Machine-learning estimates, not calculations

crystal & symmetry & system & functional & remark & result \\
\hline
rutile SnO2 & P42/mnm & gallium at a tin site paired with phosphorus on the oxygen site & estimated HSE06 & shallow levels aren't counted & transition level above valence band (0/-1) 2.46 eV \\
4H-SiC & - & Be on Si's site next to Sn on C's site & ML-predicted HSE06 & shallow levels aren't counted & +2/+1 ionization level above the VBM 0.35 eV \\
zinc-blende SiGe & - & nitrogen atom occupying a silicon site paired with an extra, interstitial oxygen atom, an ordered alloy & ML-estimated HSE06 & shallow levels aren't counted & location of ε(+1/0) above the valence band edge 0.35 eV \\
zinc-blende GaAs & - & Cl substituting for As directly beside Be substituting for Ga & surrogate HSE06 & shallow levels aren't counted & +1/-1 level relative to the VBM 1.21 eV \\
HfZrO4 & Pc & P_Hf substitution next to a V_O vacancy, an ordered alloy & ML-predicted HSE06 & shallow levels aren't counted & +1/-1 thermodynamic level (from VBM) 4.22 eV \\
zinc-blende InP & - & nearest-neighbour pair of the P-on-In substitution and an interstitial K atom & ML-HSE06 & shallow levels aren't counted & transition level above valence band (+3/+2) 0.53 eV \\
anatase TiO2 & - & C on Ti's site next to interstitial K & estimated HSE06 & shallow levels aren't counted & +2/+1 thermodynamic level (from VBM) 0.71 eV \\
wurtzite GaN & - & V_Ga-Be_i pair & surrogate HSE06 & shallow levels aren't counted & transition level above valence band (0/-1) 1.52 eV \\
bixbyite In2O3 & - & Mo_In-Cl_i pair & estimated HSE06 & shallow levels aren't counted & position of the +4/+3 level above the VBM 1.2 eV \\
hexagonal La2O3 & P-3m1 & Si_La-Cu_i pair & surrogate HSE06 & shallow levels aren't counted & transition level above valence band (+3/+2) 1.91 eV \\
zinc-blende BAs & - & Sb on the B site paired with a vacant B site & surrogate HSE06 & shallow levels aren't counted & location of ε(0/-1) above the valence band edge 0.87 eV \\
wurtzite AlN & - & silver atom occupying an aluminum site next to oxygen at a nitrogen site & ML-predicted HSE06 & shallow levels aren't counted & location of ε(0/-1) above the valence band edge 1.62 eV \\
beta-Si3N4 & - & Mg on Si's site next to Y on Si's site & surrogate HSE06 & shallow levels aren't counted & transition level above valence band (-1/-2) 1.52 eV \\
wurtzite BeO & P63mc & nearest-neighbor pair of interstitial Cr and Fe at a Be site & estimated HSE06 & shallow levels aren't counted & -2/-4 level, VBM-referenced 9.36 eV \\
tetragonal SrTiO3 & I4/mcm & F occupying one O site with Ag on the Ti sublattice as its nearest neighbour & ML-predicted HSE06 & shallow levels aren't counted & (+1/0) level measured from the valence band maximum 0.64 eV \\
fluorite CaF2 & - & complex of Mo at a Ca site and a Li interstitial & ML-estimated HSE06 & shallow levels aren't counted & -2/-3 charge-state transition energy above the VBM 9.4 eV \\
low quartz (SiO2) & - & Ba_Si-C_O complex & ML-predicted HSE06 & shallow levels aren't counted & position of the 0/-1 level above the VBM 4.36 eV \\
wurtzite ZnO & P63mc & Re on Zn's site next to interstitial Li & ML-predicted HSE06 & shallow levels aren't counted & (+3/+2) level measured from the valence band maximum 1.47 eV \\
zircon, ZrSiO4 & - & Co interstitial beside a Sr_Zr substitution & ML-HSE06 & shallow levels aren't counted & position of the +2/+1 level above the VBM 0.21 eV \\
h-BN & - & Al on B's site next to Ta on B's site & ML-HSE06 & shallow levels aren't counted & energy of the 0/-1 transition above the valence band top 4.63 eV \\
diamond cubic Si & - & complex of Pd on the Si sublattice and an extra N atom between lattice sites at nearest-neighbour separation & estimated HSE06 & shallow levels aren't counted & position of the +1/0 level above the VBM 0.38 eV \\
monoclinic HfO2 & - & Al substituting for Hf next to an O interstitial & ML-predicted HSE06 & shallow levels aren't counted & position of the -1/-3 level above the VBM 2.78 eV \\
α-Al2O3 & R-3c & one Cl atom in place of a host O atom in the first coordination shell of substitutional Li on the Al site & estimated HSE06 & shallow levels aren't counted & location of ε(+1/0) above the valence band edge 1.26 eV \\
diamond & - & one Mn atom in an interstitial position directly beside Bi occupying one C site & ML-predicted HSE06 & shallow levels aren't counted & transition level above valence band (+3/+2) 0.73 eV \\